Estimates, from a fitted model

ML-estimated nanoindentation hardness [GPa]
Mo₅HP₂ is 11.2
Ce₅Si₃ [P6₃/mcm] is 3.91
Hf₀.₂₁Ta₀.₇₉C₀.₉₄ is 18.6
Dy(MoAl2)4 is 7.7